Machine-learning estimates, not calculations

At the ML-estimated HSE06 hybrid DFT level, the sodium-selenium pair (NaCd–SeTe) in zinc blende cadmium(II) telluride shows an E_b (energy cost of separating the pair) for Fermi energy at mid-gap of 0.29 eV.
At the ML-predicted HSE06 hybrid DFT level, interstitial K next to interstitial Na in alpha-quartz SiO2 (P3221) shows an E_b (energy cost of separating the pair) for (Kᵢ-Naᵢ)⁰ from Kᵢ¹⁻ + Naᵢ¹⁺ of 1.94 eV.
At the surrogate HSE06 hybrid DFT level, the bromine-gallium pair (BrO–GaO) in alpha-tin(II) oxide (P4/nmm) shows an E_b (energy cost of separating the pair) for (Br_{O}-Ga_{O})²⁺ from Br_{O}¹⁺ + Ga_{O}¹⁺ of 0.23 eV.
According to surrogate HSE06 hybrid DFT, Li on Al's site next to interstitial N in wurtzite AlN (P63mc) has an E_b (energy cost of separating the pair) for Fermi energy at the conduction band edge of -1.94 eV.
At the estimated HSE06 hybrid DFT level, the calcium-fluorine pair (Ca_{In}–Fᵢ) in bixbyite indium sesquioxide shows an E_b (energy cost of separating the pair) for (Ca_{In}-Fᵢ)⁰ from Ca_{In}⁰ + Fᵢ⁰ of 0.84 eV.
At the ML-estimated HSE06 hybrid DFT level, the molybdenum-yttrium pair (MoAl–YAl) in α-aluminium oxide shows an E_b (energy cost of separating the pair) for (Mo_{Al}-Y_{Al})³⁻ from Mo_{Al}²⁻ + Y_{Al}⁰ + e⁻ of 0.66 eV.
At the ML-predicted HSE06 hybrid DFT level, the silver-lithium pair (AgMg–LiMg) in cubic magnesium monoxide (MgO) (Fm3̄m) shows an E_b (energy cost of separating the pair) for Fermi energy at the valence band edge of 0.37 eV.
According to ML-estimated HSE06 hybrid DFT, the lutetium-nitrogen pair (Lu_{Hf}–Nᵢ) in monoclinic hafnium dioxide has an E_b (energy cost of separating the pair) for (Lu_{Hf}-Nᵢ)²⁺ from Lu_{Hf}¹⁻ + Nᵢ³⁺ of 1.11 eV.
At the estimated HSE06 hybrid DFT level, a zirconium dopant on a cerium site paired with vanadium at an interstitial site in ceria (cerium(IV) oxide) shows an E_b (energy cost of separating the pair) for (Zr_{Ce}-vanadiumᵢ)²⁺ from Zr_{Ce}⁰ + vanadiumᵢ²⁺ of 0.62 eV.
According to estimated HSE06 hybrid DFT, the calcium-lutetium pair (CaGa–LuZn) in monoclinic indium gallium zinc oxide (InGaZnO₄) (P2/m) (ordered alloy phase) has an E_b (energy cost of separating the pair) for (Ca_{Ga}-Lu_{Zn})¹⁺ from Ca_{Ga}⁰ + Lu_{Zn}¹⁺ of 0.15 eV.
At the ML-estimated HSE06 hybrid DFT level, the lithium-lutetium pair (LiSi–LuSi) in beta-trisilicon tetranitride shows an E_b (energy cost of separating the pair) for (Li_{Si}-Lu_{Si})⁰ from Li_{Si}⁰ + Lu_{Si}⁰ of 1.65 eV.
According to estimated HSE06 hybrid DFT, the gold-nitrogen pair (Au_{Si}–Nᵢ) in diamond cubic elemental silicon has an E_b (energy cost of separating the pair) for (Au_{Si}-Nᵢ)¹⁺ from Au_{Si}⁰ + Nᵢ¹⁺ of 1.1 eV.
According to ML-HSE06 hybrid DFT, the fluorine-potassium pair (F_{O}–Kᵢ) in monoclinic zirconium oxide has an E_b (energy cost of separating the pair) for Fermi energy at the conduction band edge of 0.33 eV.
According to ML-HSE06 hybrid DFT, the carbon-chlorine pair (CSe–ClSe) in 2H-tungsten(IV) selenide has an E_b (energy cost of separating the pair) for (C_{Se}-Cl_{Se})⁰ from C_{Se}¹⁻ + Cl_{Se}¹⁺ of 0.63 eV.
At the ML-HSE06 hybrid DFT level, the arsenic-hydrogen pair (AsGe–HGe) in zinc blende Si₀.₅Ge₀.₅ (F4̄3m) (ordered alloy phase) shows an E_b (energy cost of separating the pair) for neutral defects of 1.52 eV.
According to ML-estimated HSE06 hybrid DFT, Cu on Si's site next to a vacancy of C in 4H-SiC (P63mc) has an E_b (energy cost of separating the pair) for Fermi energy at the conduction band edge of 1.21 eV.
According to surrogate HSE06 hybrid DFT, the zinc-lithium pair (Zn_{Ge}–Liᵢ) in α-germanium has an E_b (energy cost of separating the pair) for (Zn_{Ge}-Liᵢ)¹⁻ from Zn_{Ge}²⁻ + Liᵢ¹⁺ of 0.71 eV.
According to ML-predicted HSE06 hybrid DFT, the carbon-potassium pair (C_{Zn}–Kᵢ) in cubic zinc(II) sulfide has an E_b (energy cost of separating the pair) for neutral defects of 1.92 eV.
At the ML-HSE06 hybrid DFT level, Cu on Zr's site next to Sc on Hf's site in HfZrO4 (Pc) (an ordered alloy) shows an E_b (energy cost of separating the pair) for (Cu_{Zr}-Sc_{Hf})⁰ from Cu_{Zr}⁰ + Sc_{Hf}⁰ of 0.92 eV.
At the surrogate HSE06 hybrid DFT level, the lithium-lithium pair (Liᵢ–Liᵢ) in wurtzite zinc monoxide (P6₃mc) shows an E_b (energy cost of separating the pair) for neutral defects of -0.32 eV.
At the ML-HSE06 hybrid DFT level, the molybdenum-nitrogen pair (Mo_{Zn}–Nᵢ) in zinc blende ZnTe shows an E_b (energy cost of separating the pair) for (Mo_{Zn}-Nᵢ)¹⁺ from Mo_{Zn}¹⁺ + Nᵢ⁰ of 0.49 eV.
According to estimated HSE06 hybrid DFT, As on N's site next to Y on Ga's site in wurtzite GaN (P63mc) has an E_b (energy cost of separating the pair) for (As_{N}-Y_{Ga})⁴⁺ from As_{N}¹⁺ + Y_{Ga}⁰ + 3 h⁺ of 0.01 eV.
According to surrogate HSE06 hybrid DFT, Na on In's site next to Zn on In's site in zinc-blende InP (F-43m) has an E_b (energy cost of separating the pair) for Fermi energy at mid-gap of -0.38 eV.
At the surrogate HSE06 hybrid DFT level, the indium-yttrium pair (InGe–YGe) in quartz-type germanium oxide shows an E_b (energy cost of separating the pair) for (In_{Ge}-Y_{Ge})¹⁺ from In_{Ge}⁰ + Y_{Ge}¹⁺ of 1.36 eV.